Surrogate-model predictions for materials that may not exist (not calculations)

Task: estimate the ML-r2SCAN+rVV10 result for (OF2)(ClF5)(F2) in P1, triclinic.
Answer: estimated VBM–CBM gap 2.82 eV